README: all listed values are machine-learned estimates of what the stated method would give and should not be cited as calculations or measurements. Some random noise has been added.

As for an overlayer of Ir (111) on LaPO4 (001) (monazite type) with O at 7.6 atoms per nm² at the buried interface (remark: not checked against measurements), the relaxed separation work with estimated DFT (r2SCAN) comes out at 0.2 J m⁻².
If you need the segregation energy (final minus initial energy as the dopant leaves the semiconductor interior for the best interface site) for an interstitial Ni atom at the interface of amorphous Al2O3 on Si3Ge (001) (remark: an idealized interface; a learned potential made the glass), estimated DFT (r2SCAN) gives -1.4 eV.
Q: What is the estimated DFT (r2SCAN) best-site segregation energy (interface minus semiconductor interior) for Bi substituting for Ge at the interface between Pd2Ge and Ge (111) (remark: an idealized interface)? A: -1.0 eV.
The estimated hybrid DFT (HSE06) number for the complex binding energy (positive if bound) for neutral defects of As on Si's site next to Ni on Si's site in zinc-blende SiGe (F-43m, an ordered alloy) is 0.9 eV.
Density functional theory with estimated hybrid DFT (HSE06) puts the binding energy (positive if they attract) (between neutral defects) for an yttrium-on-zinc substitution adjacent to an arsenic-on-zinc substitution in zincblende zinc(II) sulfide (F4̄3m, No. 216) at about 0.6 eV.
The estimated DFT (r2SCAN) solute segregation energy (energy with the dopant at its preferred interface site less that with it in the semiconductor) for an interstitial vanadium atom located at the Si (001)/VN boundary (remark: an idealized interface) is -1.49 eV.
The E$_{b}$ (isolated defects minus complex) for neutral pair from neutral constituents that estimated hybrid DFT (HSE06) assigns to Cr on Si's site next to interstitial Na in zinc-blende SiGe (F-43m, an ordered alloy) is 0.9 eV.
For an iron atom occupying a silicon lattice site neighboring platinum in an interstitial position in zinc-blende Si0.5Ge0.5 (F-43m, cubic, an ordered alloy), the estimated hybrid DFT (HSE06) association energy (neutral pair from neutral constituents, positive = bound) is about 1.6 eV.
This section concerns the Sc3Si5/SiGe (110) interface with a substitutional Be atom (remark: an idealized interface), whose interfacial dopant segregation energy in estimated DFT (r2SCAN) is -1.21 eV.
The pair binding energy for neutral defects (positive = bound) for Bi on N's site next to interstitial Mn in h-BN (P63/mmc), according to estimated hybrid DFT (HSE06), is 0.3 eV.
Based on estimated hybrid DFT (HSE06), the pair binding energy for neutral defects (positive if bound) for the Pt-C pair ($\mathrm{Pt_{i}}$–$\mathrm{C_{i}}$) in zincblende Si$_{0.5}$Ge$_{0.5}$ (ordered mixed crystal) is estimated at 1.2 eV.
When a C–H defect pair (CF–HF) in cubic CaF2 is treated with estimated hybrid DFT (HSE06), the complex binding energy for neutral pair from neutral constituents (positive if bound) is 1.96 eV.
System: an interface holding C at a coverage of 1/3 ML between Rh (111) and ZnO (10-10) (wurtzite type) (remark: this method failed a lab check: a work of adhesion's change between two substrates); functional: estimated r2SCAN+rVV10; impurity-modified work of separation: 1.8 J m⁻².
Q: What is the estimated hybrid DFT (HSE06) defect-pair binding energy (all species neutral, positive for attraction) for one Nb atom adsorbed on the sheet next to the Ta adatom in WSe2 monolayer? A: 1.9 eV.
